According to ML-r2SCAN, amorphous SiO2/HfO2 with an oxide layer of 50% Mg and 50% Po (remark: a learned potential made the glass; this method failed a lab check; the HfO2 is largely crystalline) has a threshold-voltage change (ΔVTH) of -0.691 V. At the ML-r²SCAN+rVV10 with HSE06 band edges level, PbS(100) (Fm3̄m) covered by Lu(101̄0) (P6₃/mmc) (remark: this method failed a lab check) shows an n-SBH of 0.07 eV. According to ML-r2SCAN, crystalline Ru₃Zr deposited on a-HfO₂, interfacial oxygen 4.5 nm⁻² (remark: a learned potential made the glass; this method failed a lab check) has an effective metal work function of 4.38 eV. According to ML-r²SCAN+rVV10 with HSE06 band edges, the MgCN₂(011̄2) (R3̄m)/ScAlN₂(100) (Pmc2₁) [wurtzite (11-20)] interface has an Ev(film) - Ev(substrate) of -1.14 eV. According to ML-r2SCAN, a neutral Ga vacancy in Rh₂GaAl (P4/mmm) (at the Ga-rich extreme) has a defect formation energy of 1.04 eV. At the ML model of a learned potential level, a-S-As-Ga-Se (16 at.% As, 7 at.% Ga and 7 at.% Se, balance S) shows a mass density (ρ) of 2.74 g/cm³. At the ML-HSE06 level, SmHfO₃Br (C2/m) shows an εs of 13.8. According to ML-r²SCAN+rVV10 with HSE06 band edges, shcherbinaite-type V₂O₅(001) with a Hf(0001) overlayer has an n-SBH of 0.41 eV. According to ML-PBEsol, HfTa6Ge6 (P6/mmm) has an electron-phonon resistivity at 300 K of 50 μΩ-cm. At the ML-r2SCAN level, Cu2ZnMnS4 (I-42m) shows a bulk modulus B0 of 78 GPa. At the ML-HSE06 + spin-orbit coupling level, AlAs/In0.25Al0.75As on ZnSe(001) (remark: this method failed a lab check) shows an Ev(first layer) - Ev(second layer) of -0.26 eV. At the ML-r²SCAN+rVV10 level, Ca₆PI₂BrN₂ (C2/m) shows an elastic shear modulus of 31.3 GPa. According to ML-r²SCAN+rVV10, amorphous In56P27Si17 oxide (remark: a learned potential made the glass) has an elastic modulus (E) of 79 GPa. According to ML-r2SCAN, the (31-1) surface of Lu2CuGeO6 (C2/m) has an E_vac − E_VBM of 5.92 eV. According to ML-r2SCAN, a (114)-oriented surface of Zn₃P₂S₈ (I4̄m2) has an E_vac − E_VBM of 6.26 eV. According to ML-r2SCAN, a-Se-Sn-S (42 at.% Sn and 2 at.% S, balance Se) (remark: a learned potential made the glass) has a static dielectric constant ε0 of 28.4. At the ML-r2SCAN level, Mn₅Al₂Sn₃ (Pmmm) shows a predicted bandgap energy of 0.00 eV. According to ML-r2SCAN, Ba8Ni6N7 (C2/c) has a formation energy per atom of -0.58 eV per atom. At the ML-r²SCAN with HSE06 band edges level, Al at the Mg position in Mg₄TeS₃ (Pmn2₁) (remark: further charges may be stable) shows a trap level Et − Ev (+1/0) of 3.45 eV. At the ML-r2SCAN level, InP(100) with a V₂C overlayer shows an interfacial energy γ of 0.87 J/m². At the ML-r²SCAN+rVV10 level, SiC(112̄0) (4H type) with a Hf(0001) overlayer (remark: this method failed a lab check) shows a reversible work per unit area to separate the interface into two free surfaces of 4.14 J/m². According to ML-HSE06 + spin-orbit coupling, In₀.₅₆₂₅Ga₀.₄₃₇₅As₀.₇₅Sb₀.₂₅/Zn₀.₁₈₇₅Cd₀.₈₁₂₅S₀.₆₂₅Te₀.₃₇₅ grown on GaSb(001) (remark: this method failed a lab check) has an Ec(second layer) - Ec(first layer) of 0.42 eV. At the ML-r2SCAN level, TiV₂O₇ (C2) shows a formation energy per atom of -2.72 eV per atom. At the ML-HSE06 level, Y7Pd16O45(BO3) (P31m) shows a predicted bandgap energy of 0.44 eV.